Surrogate-model predictions

The Ag_Ga-Y_Ga complex in zinc-blende gallium phosphide was studied in ML-predicted hybrid DFT (HSE06), where its E_bind (Ag_Ga′′ + Y_Ga× -> (Ag_Ga–Y_Ga)′′, energy cost of separating the pair) equals 0.04 eV.
The F_O-K_Hf complex in monoclinic hafnium oxide was studied in estimated hybrid DFT (HSE06) (remark: shallow levels aren't counted), where its donor ionization energy (+/0) equals 4.85 eV.
Within ML-predicted hybrid DFT (HSE06), Lu on Ga's site next to W on Ga's site in β-Ga2O3 [C2/m] is found to have an E_bind (neutral pair from neutral constituents, energy cost of separating the pair) of 0.06 eV.
The Fe_In-Zn_In complex in zinc-blende indium phosphide [F-43m] was studied in estimated hybrid DFT (HSE06), where its E_bind (Fe_In′ + Zn_In′ -> (Fe_In–Zn_In)′′, energy cost of separating the pair) equals -0.33 eV.
Within estimated hybrid DFT (HSE06), the C_Si-K_i complex in 4H-silicon carbide [P63mc] is found to have an E_bind (C_Si× + K_i• + 2 e⁻ -> (C_Si–K_i)′, energy cost of separating the pair) of 0.81 eV.
Within ML-hybrid DFT (HSE06), the Li_Al-Si_Al complex in theta-alumina [C2/m] is found to have an E_bind (Li_Al× + Si_Al• -> (Li_Al–Si_Al)•, energy cost of separating the pair) of 0.22 eV.
Within surrogate hybrid DFT (HSE06), the Ga_Hf-Re_Hf complex in ordered Hf0.5Zr0.5O2 [Pc] (atomically ordered alloy) is found to have an E_bind (Ga_Hf′ + Re_Hf× -> (Ga_Hf–Re_Hf)′, energy cost of separating the pair) of 0.09 eV.
The Li_i-Si_i complex in alpha-quartz silica was studied in ML-predicted hybrid DFT (HSE06), where its E_bind (Li_i• + Si_i× -> (Li_i–Si_i)•, energy cost of separating the pair) equals 0.71 eV.
Within ML-estimated hybrid DFT (HSE06), the Mn_La-Ti_La complex in A-lanthanum oxide is found to have an E_bind (neutral pair from neutral constituents, energy cost of separating the pair) of 1.7 eV.
La migration by the interstitial mechanism in CdTe [F-43m] (zinc-blende, charge +3) was studied in estimated DFT (r2SCAN), where its migration barrier equals 1.02 eV.
Within ML-hybrid DFT (HSE06), the Ge_Zr-W_Zr complex in monoclinic zirconia [P21/c] (remark: shallow levels aren't counted) is found to have a (3+/2+) defect level above the top of the valence band of 0.16 eV.
Within ML-DFT (r2SCAN), Fe migration by the interstitial mechanism in AlN [P63mc] (wurtzite, charge +3) is found to have a migration barrier of 2.09 eV.
Within ML-hybrid DFT (HSE06), the C_As-H_i complex in zinc-blende gallium arsenide is found to have an E_bind (neutral pair from neutral constituents, energy cost of separating the pair) of 2.71 eV.
Within ML-predicted hybrid DFT (HSE06), the C_Ti-Cu_Ti complex in rutile titanium dioxide [P42/mnm] is found to have an E_bind (C_Ti• + Cu_Ti′ -> (C_Ti–Cu_Ti)×, energy cost of separating the pair) of 0.83 eV.
Within surrogate hybrid DFT (HSE06), the C_Si-Cr_Si complex in diamond cubic silicon [Fd-3m] is found to have an E_bind (neutral pair from neutral constituents, energy cost of separating the pair) of 0.5 eV.
The Cl_N-Sn_Ga complex in wurtzite gallium nitride [P63mc] was studied in ML-predicted hybrid DFT (HSE06) (remark: shallow levels aren't counted), where its (3+/+) defect level below the bottom of the conduction band equals 1.07 eV.
As on In's site next to Ti on Ga's site in InGaZnO4 [P2/m] (an ordered alloy) was studied in estimated hybrid DFT (HSE06) (remark: shallow levels aren't counted), where its (3+/+) defect level above the top of the valence band equals 2.21 eV.
The F_N-V_N complex in h-boron nitride was studied in estimated hybrid DFT (HSE06), where its E_bind (Fermi level in the middle of the gap, energy cost of separating the pair) equals 0.93 eV.
Within ML-predicted hybrid DFT (HSE06), the C_O-Li_Cu complex in cuprite (cuprous oxide) (remark: shallow levels aren't counted) is found to have an acceptor ionization energy (0/-) of 0.92 eV.
Within ML-predicted DFT (r2SCAN), S diffusing interstitially in orthorhombic yttrium fluoride [Pnma] (charge state +2) is found to have a migration barrier of 1.25 eV.
Within surrogate hybrid DFT (HSE06), the K_i-Mn_i complex in α-quartz germanium dioxide is found to have an E_bind (K_i• + Mn_i•• -> (K_i–Mn_i)•••, energy cost of separating the pair) of -1 eV.
The Na_In-Zr_In complex in cubic indium oxide was studied in ML-hybrid DFT (HSE06) (remark: shallow levels aren't counted), where its (0/-) defect level below the bottom of the conduction band equals 1.91 eV.
Within estimated hybrid DFT (HSE06), Cl diffusing interstitially in rock-salt magnesium oxide [Fm-3m] (charge state -1) is found to have a migration barrier of 1.39 eV.
The C_i-F_i complex in cubic diamond (carbon) was studied in ML-hybrid DFT (HSE06), where its E_bind (C_i′ + F_i′ -> (C_i–F_i)′′, energy cost of separating the pair) equals 0.7 eV.